Approximate values from a learned model for materials that may not exist.

AgCuS(100) (Cmcm)/Cu₂O(110) (Pn-3m) junction; ML-r2SCAN+rVV10 with HSE06 band edges; valence-band offset (film minus the substrate) 0.3 eV